Surrogate-model predictions

Q: What does ML-r2SCAN give for interstitial Mn diffusion in HfO2 (P21/c) (monoclinic, charge +1)?
A: The migration energy is 3.09 eV.